hexagonal W8Sn5O22 (P63/m), point defect F_O by ML-r2SCAN with HSE06 band edges (remark: further charges may be stable) → transition level below conduction band (+1/0) 0.49 eV
TiSiO4 (I41/a), P on Si's site by ML-HSE06 hybrid DFT (remark: further charges may be stable) → transition level below conduction band (0/-1) 0.24 eV
tetragonal TaHfC (P4/nmm), point defect v_C[0], carbon-rich environment by ML-r2SCAN meta-GGA → change of net moment 0.01 μB
monoclinic HfZrPb2O6 (Cm) by ML-r2SCAN+SOC → conduction spin splitting coefficient α 0.3462 eV Å
orthorhombic Mn12GaGe2Ru3 (Immm) by ML-r2SCAN meta-GGA → vibrational free energy (600 K) -137 meV/atom
orthorhombic Sr5Sb2S2 (Ima2) by ML-r2SCAN+rVV10 shifted to the HSE06 gap → efficiency of an ideal solar cell 0.5 μm thick by direct absorption 25.9 %
Sn4Ge2Cr3V3Se16 (P-1) by ML-r2SCAN meta-GGA → lead of parallel spins over the best other order -4 meV per magnetic atom
Ca2Ni2IrO8 (C2/m) by ML-r2SCAN+U → magnetic moment 0.003 μB/atom
tetragonal AlIr2Cu5 (I4/mmm) by ML-r2SCAN meta-GGA → interband ε2 (3 eV) 12.0
orthorhombic GaHf3C4 (Pmmm) by ML-r2SCAN meta-GGA → cohesive energy 7.13 eV/atom
triclinic PtSi4P4 (P1) by ML-r2SCAN meta-GGA → elastic constant (C13) 70 GPa
cubic InPd6O8 (Fm-3m) by ML-r2SCAN meta-GGA → cohesive energy with spin-orbit coupling 4.09 eV/atom